Estimated by a model fitted to DFT

Calculations on Cu3Au(111) on YVO4(110) (zircon structure) with ML-estimated r²SCAN+rVV10 (remark: this method failed a lab check: a work of adhesion's change between two substrates) yield a reversible work per unit area to separate the interface into two free surfaces of 0.68 J/m2.
With ML-estimated r²SCAN+rVV10, we obtain for tetragonal V5Si3(101)/B2 HoRh(110) a work per unit area to separate the interface into two free surfaces of 3.4 J/m2.
With ML-estimated r²SCAN+rVV10, we obtain for cubic ScSe(100)/monoclinic Li3TaO4(001) (remark: this method failed a lab check: work of separation) a work per unit area to separate the interface into two free surfaces of 0.77 J/m2.
With ML-estimated r²SCAN+rVV10, we obtain for C15 NdPt2(100)/cubic BaSe(100) (remark: this method failed a lab check: work of separation) a work per unit area to separate the interface into two free surfaces of 1.11 J/m2.
With ML-estimated r²SCAN+rVV10, we obtain for tetragonal TiAl3(001)/chalcopyrite CuInTe2(001) (remark: this method failed a lab check: work of separation) a work per unit area to separate the interface into two free surfaces of 2.01 J/m2.
With ML-estimated r²SCAN+rVV10, we obtain for orthorhombic PtGeSe(100)/rock-salt MgO(100) a work per unit area to separate the interface into two free surfaces of 0.58 J/m2.
With ML-estimated r²SCAN+rVV10, we obtain for Fm-3m Cu(100) on C2/m Zn2V2O7(111) (remark: this method failed a lab check: work of separation) a work per unit area to separate the interface into two free surfaces of 1.1 J/m2.
With ML-estimated r²SCAN+rVV10, we obtain for hexagonal Re(10-11)/MAX-phase Ti2AlN(0001) a work per unit area to separate the interface into two free surfaces of 6.03 J/m2.
With ML-estimated r²SCAN+rVV10, we obtain for P63/mmc Ti3SiC2(0001) on Pca21 ZrO2(100) (remark: this method failed a lab check: work of separation) a work per unit area to separate the interface into two free surfaces of 3.24 J/m2.
With ML-estimated r²SCAN+rVV10, we obtain for cubic NiAl(110)/AlB2-type YSi2(11-20) a work per unit area to separate the interface into two free surfaces of 2.11 J/m2.
Calculations on the Bi(0001)/Nb-ended Nb2AlC(0001) interface with ML-estimated r²SCAN+rVV10 (remark: this method has passed no lab check, and failed one on pairs that react) yield a reversible work per unit area to separate the interface into two free surfaces of 2.13 J/m2.
With ML-estimated r²SCAN+rVV10, we obtain for pyrite-type PdSb2(110)/B2 YAg(110) a work per unit area to separate the interface into two free surfaces of 2.57 J/m2.
With ML-estimated r²SCAN+rVV10, we obtain for hexagonal Ti(10-10)/rhombohedral RbHoS2(10-14) (remark: this method failed a lab check: work of separation) a work per unit area to separate the interface into two free surfaces of 1.69 J/m2.
With ML-estimated r²SCAN+rVV10, we obtain for orthorhombic NbB(010)/tetragonal CrO2(100) a work per unit area to separate the interface into two free surfaces of 3.36 J/m2.
With ML-estimated r²SCAN+rVV10, we obtain for bcc W(100)/rhombohedral CuAlO2(01-12) (remark: this method failed a lab check: work of separation) a work per unit area to separate the interface into two free surfaces of 2.23 J/m2.
With ML-estimated r²SCAN+rVV10, we obtain for Im-3m V(110) on Pnma BaCu2S2(100) (remark: this method failed a lab check: work of separation) a work per unit area to separate the interface into two free surfaces of 3.36 J/m2.